Output of a DFT surrogate (not simulated directly):

Calculations on glassy Ge₃₀Si₁₇Ga₅Te₄₈ with an ML model of a learned potential yield a density of 4.82 g/cm³.

With ML-HSE06 on a learned potential's paths, we obtain for interstitial Al diffusion in ordered AlSb₀.₈₇₅P₀.₁₂₅ [#216] (ion charge: 3, path: the easiest) a migration barrier of 0.89 eV.

With ML-DFT (r2SCAN), we obtain for BaCa₂O₉Pt₃ [#2] a hole mass of 3.3 m_e.

With ML-r2SCAN+rVV10, we obtain for SnSe monolayer supported on As (0001) a unrelaxed work of separation of 0.37 J/m².

Calculations on a Zr-for-Lu substitution (Zr_{Lu}) in Ba₂CuLuO₄ [#123] (under the most favorable growth conditions for the defect) with ML-r2SCAN with HSE06 band edges (remark: further charges may be stable) yield a formation energy with Fermi level in mid gap of 0.26 eV.

With ML-optB86b-vdW, we obtain for the (01-12) surface of MgP [P-3m1] a surface energy of 0.69 J/m2.

With ML-HSE06 + SOC, we obtain for the Ge₀.₀₆₂₅Si₀.₉₃₇₅/Sn₀.₀₉₃₇₅Si₀.₉₀₆₂₅ heterojunction grown on Ge(001) (remark: this method failed a lab check) an electron barrier from the first layer into the second of 0.17 eV.

Calculations on β-Al0.5In0.5GaO3/β-AlIn0.25Ga0.75O3 on β-Al1.5Ga0.5O3(−201) with an ML model of a dielectric-dependent hybrid + SOC (remark: this method failed a lab check) yield a hole barrier from the first layer into the second of 0.49 eV.

Calculations on Cu₂La₃N₄Sr [#38] with ML-DFT (r2SCAN) yield a bulk modulus of 105 GPa.

Calculations on Nb (110)/X1 oxyorthosilicate-type La₂SiO₅ (1̄01) with ML-r2SCAN+rVV10 with HSE06 band edges yield an electron barrier of 1.94 eV.

Calculations on Pna21 ZnSiN2(120) on Pm-3m RbGeI3(110) with ML-r2SCAN+rVV10 with HSE06 band edges yield a valence offset (film less substrate) of -2.63 eV.

With ML-RPBE, we obtain for the (001) surface of Ti8C2O [C2/m] an adsorption energy of CO by RPBE of -3.28 eV.

With an ML model of the study of a defect (r2SCAN, against HSE06's band edges), we obtain for a Cu interstitial defect (Cuᵢ) in tetragonal lutetium pyrogermanate (remark: further charges may be stable) a defect's formation energy in mid-gap, under the growth that favours it of 1.80 eV.

Calculations on monolayer TiS3 on Zn(0001) with ML-r2SCAN+rVV10 with HSE06 band edges (remark: this method failed a lab check) yield an electron barrier of 0.22 eV.

With ML-r2SCAN+U, with HSE06's ε∞, we obtain for CoTiO3(OH) [Pmc21] a static permittivity of 18.5.

Calculations on ZnGa3Fe2Mo3O14 [P-1] with ML-r2SCAN+U yield a bulk modulus of 185 GPa.

Calculations on ordered HfZn₃In₀.₅Ga₁.₅ [#11] with ML-DFT (r2SCAN) yield an energy of formation of -0.20 eV/atom.

Calculations on BiO₃Tl₃ [#11] with ML-r2SCAN+rVV10 yield a shear modulus of 11.7 GPa.

With ML-r2SCAN+rVV10 with HSE06 band edges, we obtain for GaTe monolayer supported on Pd (111) (remark: this method failed a lab check) an electron barrier of 0.97 eV.

Calculations on H₄HgN₄P₂Si₆ [#160] with ML-r2SCAN+rVV10 (remark: without LO-TO splitting) yield a top optical phonon of 2198 cm-1.

Calculations on the Ag₂CuP₄Sb(1 0 1) surface [#121] with ML-r2SCAN+rVV10 yield an ionization energy of 4.92 eV.

With ML-r2SCAN with HSE06 band edges, we obtain for a Ba-for-La substitution (Ba_{La}) in H₃La₃Mn₃O₁₆Ra₂Zr₄ [#2] (remark: further charges may be stable) a transition level above valence band (0/-1) of 0.72 eV.

Calculations on KRbBa2O3 [P-1] with ML-hybrid DFT (HSE06) yield an energy of formation of -1.82 eV/atom.

With ML-DFT (r2SCAN), we obtain for glassy 37Nb₂O₅–55.1TiO₂–8Y₂O₃ (mol%) (remark: a learned potential made the glass) a static dielectric constant of 26.3.